Surrogate-model predictions for possibly hypothetical materials (not simulated directly)

When Ce(OH)2Cl (P21/m, No. 11) is calculated with ML-r2SCAN+U, the static dielectric constant is 12.2.